Estimates for ideal, clean interfaces

Ga (001)/Te (10-10) junction / estimated r²SCAN+rVV10 (remark: this method failed a lab check: work of separation) / work of separation 0.47 J/m²
ScSb (100)/ErAs (100) junction / estimated r²SCAN+rVV10 / work of separation 1.53 J/m²
P-3m1 ZrTe2(0001) on P63/mmc TiSe(10-10) / estimated r²SCAN+rVV10 / work of separation 0.34 J/m²
LaPt₂ (110)/Mg (10-10) junction / estimated r²SCAN+rVV10 / work of separation 2.47 J/m²
Ni₃C (01-12)/Gd₃BiO₃ (001) junction / estimated r²SCAN+rVV10 (remark: this method failed a lab check: work of separation) / work of separation 1.97 J/m²
AlNbO₄ (001)/OsP₂ (101) junction / estimated r²SCAN+rVV10 / work of separation 0.68 J/m²
B-ended MgB₂ (10−14) covered by Sb (0001) / estimated r²SCAN+rVV10 (remark: this method has passed no lab check, and failed one on pairs that react) / work of separation 0.57 J/m²
AlTi₄N₃ (0001)/hexagonal NbN (10-12) junction / estimated r²SCAN+rVV10 / work of separation 4.86 J/m²
TiAl (101)/BaF₂ (111) junction / estimated r²SCAN+rVV10 (remark: this method failed a lab check: work of separation) / work of separation 0.69 J/m²
cubic ZnS (100)/NaCl (100) junction / estimated r²SCAN+rVV10 / work of separation 0.5 J/m²
Fd-3m LuIr2(111) on C2/m Nb2Se(100) / estimated r²SCAN+rVV10 / work of separation 3.1 J/m²
LiF (001) covered by Al₃Sc (111) / estimated r²SCAN+rVV10 (remark: this method failed a lab check: a work of adhesion's change between two substrates) / work of separation 0.43 J/m²
WSi₂ (001)/Pt (100) junction / estimated r²SCAN+rVV10 / work of separation 5.36 J/m²
Pd₄S (001)/NbC (100) junction / estimated r²SCAN+rVV10 / work of separation 2.83 J/m²
LaSF (001)/Ce₂N₂Se (01-11) junction / estimated r²SCAN+rVV10 / work of separation 0.97 J/m²
Cmcm BaPd(111) on Fm-3m Al(111) / estimated r²SCAN+rVV10 / work of separation 1.78 J/m²
Pd₁₃Te₃ (100)/Ge (100) junction / estimated r²SCAN+rVV10 (remark: this method failed a lab check: work of separation) / work of separation 2.59 J/m²
Tm (0001)/RuAl₂ (001) junction / estimated r²SCAN+rVV10 (remark: this method failed a lab check: work of separation) / work of separation 3.33 J/m²
Fm-3m BaTe(100) on P21/c TaON(100) / estimated r²SCAN+rVV10 / work of separation 1.02 J/m²
YN (100)/GeS (100) junction / estimated r²SCAN+rVV10 / work of separation 0.84 J/m²
cubic ZnS (110)/Y₂MoO₆ (010) junction / estimated r²SCAN+rVV10 / work of separation 0.96 J/m²
Tl (10-11)/YSF (0001) junction / estimated r²SCAN+rVV10 (remark: this method failed a lab check: work of separation) / work of separation 0.42 J/m²
Cr₂AlC (10-10)/Ba₂Nb₅O₉ (001) junction / estimated r²SCAN+rVV10 / work of separation 1.22 J/m²
Im-3m Nb(110) on I4/mmm SrGa4(101) / estimated r²SCAN+rVV10 / work of separation 2.99 J/m²